Estimated by a model fitted to DFT

[estimated r²SCAN+rVV10] cubic ZrRu(111) on a palmierite-type Ba3P2O8(0001) substrate (remark: this method failed a lab check: work of separation): work of interfacial separation = 0.9 J/m²
[estimated r²SCAN+rVV10] orthorhombic Nb3B4(001) on a rutile-type RuO2(110) substrate: work of interfacial separation = 4.63 J/m²
[estimated r²SCAN+rVV10] trigonal MgCl2(0001) on a 6H SiC(0001)A substrate: work of interfacial separation = 0.24 J/m²
[estimated r²SCAN+rVV10] cubic ScAl3(100) on a tetragonal CoPt(100) substrate: work of interfacial separation = 4.4 J/m²
[estimated r²SCAN+rVV10] P-6m2 ZrTe(10-10) on F-43m ZnTe(100) (remark: this method failed a lab check: work of separation): work of interfacial separation = 0.33 J/m²
[estimated r²SCAN+rVV10] cubic LuRh2(110) on a monoclinic As2Se3(010) substrate (remark: this method failed a lab check: work of separation): work of interfacial separation = 2.11 J/m²
[estimated r²SCAN+rVV10] Y(0001) on MgSiN2(100) (β-NaFeO2 structure) (remark: this method failed its lab check): work of separation (WoS) = 2.47 J/m²
[estimated r²SCAN+rVV10] trigonal Ti6O(0001) on a rhombohedral ZnTiO3(0001) substrate (remark: this method failed a lab check: work of separation): work of interfacial separation = 3.58 J/m²
[estimated r²SCAN+rVV10] cubic RuAl(100) on a 3C-Ag(110) substrate: work of interfacial separation = 2.86 J/m²
[estimated r²SCAN+rVV10] rhombohedral BaSnF6(11-20) on a m-LaVO4(011) substrate: work of interfacial separation = 0.68 J/m²
[estimated r²SCAN+rVV10] P42/mnm TaO2(100) on R-3m RbSmS2(10-14) (remark: this method failed a lab check: work of separation): work of interfacial separation = 0.62 J/m²
[estimated r²SCAN+rVV10] Fd-3m PrMg2(110) on C2/m CoGe(001): work of interfacial separation = 3.27 J/m²
[estimated r²SCAN+rVV10] hexagonal Ta2AlC(0001) on a cubic LaRh2(100) substrate: work of interfacial separation = 4.5 J/m²
[estimated r²SCAN+rVV10] Pm-3m ThTe(110) on R-3m KErTe2(10-14) (remark: this method failed a lab check: work of separation): work of interfacial separation = 0.86 J/m²
[estimated r²SCAN+rVV10] hexagonal InN(0001)B on an orthorhombic Cu2ZnSiS4(010) substrate: work of interfacial separation = 1.12 J/m²
[estimated r²SCAN+rVV10] hexagonal Na3P(0001) on a hexagonal MoTe2(0001) substrate: work of interfacial separation = 0.39 J/m²